Estimates, from a fitted model

For each compound: ML-estimated band gap E_g [electronvolts]; ML-estimated shear modulus [GPa]; ML-estimated bulk modulus B [gigapascals]; ML-estimated formation enthalpy [eV/atom]; ML-estimated thermal conductivity [W/(m K)]
K3EuC3O9 | 3.32 20.0 43 -2.2 2.68
K9Al3In6As11P | 1.21 16.2 32 -0.57 1.26
LaI1.96H0.04 | 1.27 10.9 23 -1.6 2.89
Sr0.96Yb0.04Br2 | 5.81 11.8 27 -2.5 1.07
AgAl0.7Ga0.3Te2 | 1.85 17.1 43 -0.40 0.87
YN5Si3 | 4.64 106 170 -1.5 9.1
CsScZnTe3 | 1.45 13.9 22 -1.2 0.88
GeCu2S0.7Se2.3 | 1.12 26.0 69 -0.31 1.29